These calculated values have been blurred a little, so none is exact

* stannic oxide in P4₂/mnm, Znᵢ diffusion, rutile, 2+ charge state: approximate r²SCAN (remark: The lowest form's or the saddle's largest moves, in the smaller cell and then in HSE06, add up to over 0.8 Å, so HSE06's value is less sure) migration barrier along [0 0 1] 0.14 eV